These calculated values have been blurred a little, so none is exact

monoclinic HfO2, Zr-on-Hf substitution immediately neighbouring Sr substituting for Hf by approximate HSE06 -> 0/-1 ionization level above the VBM 0.32 eV
low quartz (SiO2), F on O's site next to a vacancy of O by approximate HSE06 -> depth of the +1/0 level below the CBM 3.15 eV
Sc2O3 in Ia-3, Y substituting Sc and migrating via a Sc vacancy [-3], bixbyite by approximate r2SCAN -> migration barrier (along [1 1 -1]) 3.01 eV
wurtzite ZnO, Cu_Zn-Na_Zn pair by approximate HSE06 -> thermodynamic 0/-1 level above the valence band 0.41 eV
ZrSiO4 in I41/amd, Cr in interstitial configuration with charge +3, zircon-type, unpaired electrons: 3 by approximate HSE06 -> kinetic barrier to long-range diffusion (along [0 0 1]) 1.19 eV
2H-WSe2, N at a site normally held by Se as a nearest neighbour of O at a site normally held by Se by approximate HSE06 -> binding energy (positive if they attract) (between neutral defects) 0.38 eV
α-Al2O3, nearest-neighbour configuration of a vacancy left by a missing O atom and the Cl_O substitutional defect by approximate HSE06 -> binding energy for Cl_O(+1) + v_O(+2) → Cl_O–v_O(+3) -0.22 eV
hexagonal La2O3, 1NN complex of the N_O substitutional defect with Hf on the La sublattice by approximate HSE06 (remark: Hf_La–N_O(+5) may not be converged) -> transition level above valence band (+5/+3) 1.88 eV
Y3Al5O12, Au_int in charge state +1, garnet by approximate HSE06 -> kinetic barrier to long-range diffusion (in all three dimensions) 0.96 eV
rhombohedral LaAlO3, vacant O site and substitutional Mg on the Al site on neighbouring sites by approximate HSE06 -> binding energy of the pair in charge state -1 0.12 eV
β-Ga2O3 in C2/m, S on O's site next to interstitial H by approximate HSE06 -> complex binding energy for total charge +3 -0.26 eV
monoclinic ZrO2 in P21/c, Y_Zr substitutional defect and the C_O substitutional defect on neighbouring sites by approximate HSE06 (remark: the host may rearrange around C_O(+4)) -> binding energy (positive if they attract) (C_O(+4) + Y_Zr(-1) → C_O–Y_Zr(+3)) 1.41 eV
4H-SiC in P63mc, F in place of one C atom paired with a C vacancy by approximate HSE06 -> pair binding energy for a Fermi level at the conduction band's bottom 2.37 eV
wurtzite GaN, B on Ga's site next to a vacancy of Ga by approximate HSE06 (remark: B_Ga–v_Ga can rearrange into a lower defect) -> binding energy (positive if they attract) (B_Ga(0) + v_Ga(-2) → B_Ga–v_Ga(-2)) 0.39 eV
InP in F-43m, P-site Se with an adjacent P vacancy carrying total charge +2, zinc-blende by approximate HSE06 (remark: The guest and the vacancy have formal charges of one sign, so they may repel, and be kept together only by the definition) -> migration barrier (in all three dimensions) 2.25 eV
silicon, complex of an interstitial Fe atom and Zn on the Si sublattice at nearest-neighbour separation by approximate HSE06 -> 0/-1 ionization level above the VBM 1.1 eV
Y2O3 in Ia-3, Ta migration by the interstitial mechanism, bixbyite, charge +5 by approximate r2SCAN (remark: r2SCAN's barrier changed by -0.42 eV from the smaller supercell to the larger, so it may not be converged in the cell's size; In r2SCAN a form with the displaced host atom further from the guest, or the host further rearranged, lies up to 0.8 eV below the lowest compact form) -> long-range migration barrier (in all three dimensions) 1.91 eV
wurtzite BeO, complex of substitutional Li on the Be sublattice and the Be vacancy by approximate HSE06 (remark: Li_Be–v_Be can rearrange into a lower defect) -> ε(-2/-3) referenced to the valence band edge 3.21 eV
Hf0.5Zr0.5O2 in hafnia's polar orthorhombic form, with Hf and Zr in alternate (001) planes, single La atom replacing Zr next to W occupying one Hf site by approximate HSE06 -> binding energy of the +2 complex 0.34 eV
C in Fd-3m, Ge_C substitution paired with a H interstitial by approximate HSE06 (remark: Ge_C–H_i(0) is lower with its parts further apart) -> binding energy (positive if they attract) (Fermi level at mid-gap) -0.52 eV
InGaZnO4 in P2/m, nearest-neighbour configuration of one N atom in place of a host O atom and the Zn monovacancy, an ordered alloy by approximate HSE06 (remark: N_O–v_Zn can rearrange into a lower defect) -> Fermi-level-dependent binding energy at the conduction band's bottom -0.55 eV
bulk 2H-WS2, Na(i) carrying total charge +1 by approximate HSE06 (remark: r2SCAN's barrier changed by -0.16 eV from the smaller supercell to the larger, so it may not be converged in the cell's size) -> activation energy for migration (within the (0 0 1) plane) 1.07 eV
GeO2, Ag on interstitial sites, q = +2, rutile, unpaired electrons: 1 by approximate r2SCAN -> migration enthalpy (along [0 0 1]) 0.42 eV
ZnSe in F-43m, interstitial Au atom in the +1 charge state, zinc-blende by approximate r2SCAN -> activation energy for migration (in all three dimensions) 0.62 eV